# Surrogate-model predictions for known or invented materials (not first-principles results)

Cr₃VTe₈(201) in No. 5 was studied in ML-r²SCAN, where its specific surface energy equals 0.25 J/m2.
Within ML-r²SCAN, W₅Hg₂N₃(011̄8) in No. 166 is found to have an electron work function of 4.51 eV.
Na₂Sc₂ZrS₆ in No. 12 was studied in ML-r²SCAN, where its estimated energy band gap equals 1.83 eV.
amorphous Hf51Si28Co21 oxide was studied in ML-r2SCAN+rVV10 (remark: a learned potential made the glass), where its elastic modulus equals 109 GPa.
a-Si₁₅.₄Ta₁₄Al₆.₄O₄₁.₇N₂₂.₅ was studied in ML-r²SCAN (remark: a learned potential made the glass), where its ΔE_form equals -2.21 eV atom⁻¹.
CaSnP₂ in No. 15 (temperature: 300) was studied in ML-r²SCAN, where its average LTC at 300 K excluding isotope scattering, from r2SCAN Boltzmann transport calculations equals 2.32 W/(m K).
RbAs in No. 19 was studied in ML-r2SCAN+rVV10 (remark: without LO-TO splitting), where its ω_max(Γ) equals 211 cm^-1.
amorphous Ti54Si26Ta20 oxide was studied in ML-r2SCAN with HSE06's shift (remark: a learned potential made the glass; this method failed a lab check), where its estimated E_g (Tauc) equals 4.31 eV.
CuZn2CoTe4 in I-42m (at 300 K) was studied in ML-r2SCAN+rVV10, where its isotopically pure lattice thermal conductivity equals 12.0 W/(m K).
Within ML-r²SCAN, the (100) surface of Rb9In4As7 in P-1 is found to have a ΔE_H* (r2SCAN) of 0.28 eV.
Within ML-r²SCAN, neutral Va_Zn in Zn₅In₂Te₈ in No. 119 (Zn-rich regime) is found to have a defect formation energy of 2.07 eV.
Within an ML model of the study of adsorption in HSE06 (starting from r2SCAN's structures), Tl₂Cr₃O₁₂(110) in No. 60 is found to have a HSE06 adsorption energy of NH₃ of -1.17 eV.